# Approximate values from a learned model for materials that may not exist

## dolomite-type CaSn(BO3)2, substitutional Eu impurity at the Ca site, in the growth that favours it most
ML-r²SCAN with HSE06 band edges results
remark: further charges may be stable
energy of defect formation with the Fermi level at the gap centre: -0.02 eV

## Pa3Rh3Sb4 (I-43d, cubic), substitutional C impurity at the Sb site, in the growth that favours it most
ML-r²SCAN with HSE06 band edges results
remark: further charges may be stable
energy of defect formation with the Fermi level at the gap centre: 3.76 eV

## Ca2SrO3 (Immm, orthorhombic), interstitial O, in the growth that favours it most
ML-r²SCAN with HSE06 band edges results
remark: further charges may be stable
energy of defect formation with the Fermi level at the gap centre: 1.73 eV

## CdSiAs2 (I-42d), Sn on As's site
an ML model of the study of a defect (r²SCAN+rVV10, against HSE06's band edges) results
remark: further charges may be stable
E_form (mid-gap Fermi level, growth conditions favoring the defect): 1.20 eV

## Sr2CaV2O8 (R-3m, rhombohedral), substitutional Li impurity at the Ca site
an ML model of the study of a defect (r²SCAN, against HSE06's band edges) results
remark: further charges may be stable
E_form (mid-gap Fermi level, growth conditions favoring the defect): 0.66 eV

## Nb2PS10 (P21212, orthorhombic), interstitial Cl atom
an ML model of the study of a defect (r²SCAN+rVV10, against HSE06's band edges) results
remark: further charges may be stable
E_form (mid-gap Fermi level, growth conditions favoring the defect): 1.09 eV

## SrSiAs2 (I-42d, tetragonal), substitutional Rb impurity at the Sr site, in the growth that favours it most
ML-r²SCAN+rVV10 with HSE06 band edges results
remark: further charges may be stable
energy of defect formation with the Fermi level at the gap centre: 0.07 eV

## AgAlSnSe4 (I-4), Mg on Al's site
an ML model of the study of a defect (r²SCAN, against HSE06's band edges, with one trapped carrier's self-interaction removed) results
remark: further charges may be stable
E_form (mid-gap Fermi level, growth conditions favoring the defect): 0.52 eV